Neural-network predictions for real and hypothetical materials

Calculations on the In0.1875Al0.4375Ga0.375N–In0.125Ga0.875N heterointerface, (10−10) orientation, at the in-plane lattice constant of Cd0.1875Zn0.8125O with ML-HSE06 + spin-orbit coupling (remark: this method failed a lab check) yield a hole barrier from the first layer into the second of -0.22 eV.
Calculations on Hg0.3125Zn0.6875S/AlAs0.75P0.25 on Si0.03125Ge0.96875(001) with ML-HSE06 + spin-orbit coupling (remark: this method failed a lab check) yield a hole barrier from the first layer into the second of -0.58 eV.
Calculations on MgSe0.125Te0.875/InSb on MgTe(110) with ML-HSE06 + spin-orbit coupling (remark: this method failed a lab check) yield a hole barrier from the first layer into the second of -1.61 eV.
Calculations on the In0.9375Ga0.0625As–In0.375Ga0.625As heterointerface, (001) orientation, at the in-plane lattice constant of GaSb with ML-HSE06 + spin-orbit coupling (remark: this method failed a lab check) yield a hole barrier from the first layer into the second of -0.20 eV.
Calculations on the InAs0.375P0.625–Al0.375Ga0.625As heterointerface, (001) orientation, at the in-plane lattice constant of InP with ML-HSE06 + spin-orbit coupling (remark: this method failed a lab check) yield a hole barrier from the first layer into the second of -0.16 eV.
With ML-HSE06 + spin-orbit coupling, we obtain for the GaAs0.0625Sb0.9375–InAs0.25P0.75 heterointerface, (001) orientation, at the in-plane lattice constant of InP (remark: this method failed a lab check) a hole barrier from the first layer into the second of 1.06 eV.
With ML-HSE06 + spin-orbit coupling, we obtain for the GaAs0.1875Sb0.8125–InSb heterointerface, (001) orientation, at the in-plane lattice constant of InP (remark: this method failed a lab check) a hole barrier from the first layer into the second of -0.46 eV.
With ML-HSE06 + spin-orbit coupling, we obtain for the Hg0.4375Zn0.1875Mg0.375S–In0.75Al0.25As heterointerface, (001) orientation, at the in-plane lattice constant of CdS (remark: this method failed a lab check) a hole barrier from the first layer into the second of -1.16 eV.
Calculations on the In0.125Al0.625Ga0.25N–In0.0625Al0.25Ga0.6875N heterointerface, (0001) orientation, at the in-plane lattice constant of Cd0.1875Zn0.8125O with ML-HSE06 + spin-orbit coupling (remark: this method failed a lab check) yield a hole barrier from the first layer into the second of -0.17 eV.
Calculations on the In0.3125Ga0.6875As0.75Sb0.25–In0.625Al0.375As0.5625P0.4375 heterointerface, (001) orientation, at the in-plane lattice constant of InP with ML-HSE06 + spin-orbit coupling (remark: this method failed a lab check) yield a hole barrier from the first layer into the second of 0.62 eV.
With ML-HSE06 + spin-orbit coupling, we obtain for In0.6875Al0.3125As0.5P0.5/AlP on In0.375Ga0.625As(001) (remark: this method failed a lab check) a hole barrier from the first layer into the second of 0.34 eV.
With ML-HSE06 + spin-orbit coupling, we obtain for the GaSb–In0.375Al0.4375Ga0.1875As0.4375Sb0.5625 heterointerface, (001) orientation, at the in-plane lattice constant of In0.75Al0.25As (remark: this method failed a lab check) a hole barrier from the first layer into the second of 0.45 eV.
With ML-HSE06 + spin-orbit coupling, we obtain for the In0.875Ga0.125As–Al0.0625Ga0.9375As0.375Sb0.625 heterointerface, (110) orientation, at the in-plane lattice constant of InP (remark: this method failed a lab check) a hole barrier from the first layer into the second of -0.35 eV.
Calculations on the AlAs0.0625Sb0.9375–AlAs0.125Sb0.875 heterointerface, (001) orientation, at the in-plane lattice constant of GaSb with ML-HSE06 + spin-orbit coupling (remark: this method failed a lab check) yield a hole barrier from the first layer into the second of 0.03 eV.
Calculations on the GaSb–InSb heterointerface, (110) orientation, at the in-plane lattice constant of InAs with ML-HSE06 + spin-orbit coupling (remark: this method failed a lab check) yield a hole barrier from the first layer into the second of -0.36 eV.
Calculations on the GaSb–In0.0625Al0.9375As heterointerface, (001) orientation, at the in-plane lattice constant of InP with ML-HSE06 + spin-orbit coupling (remark: this method failed a lab check) yield a hole barrier from the first layer into the second of 1.26 eV.